Values estimated by a neural network for possibly hypothetical materials:

1. Cd–AlGaN₂(0001) interface: ML-r2SCAN with HSE06 band edges (remark: this method failed a lab check) barrier height ΦBn 1.44 eV
2. CuSe₂–Si(001) interface: ML-r2SCAN with HSE06 band edges (remark: this method failed a lab check) barrier height ΦBn 0.27 eV